Machine-learning estimates for real and hypothetical materials (not first-principles results).

Q: What does ML-r²SCAN give for Pd4Au3In in I4/mmm?
A: The longitudinal acoustic velocity is 3.90 km s⁻¹.

Q: What does ML-r²SCAN give for Mo3Mn3Pd4 in Amm2?
A: The longitudinal acoustic velocity is 5.22 km s⁻¹.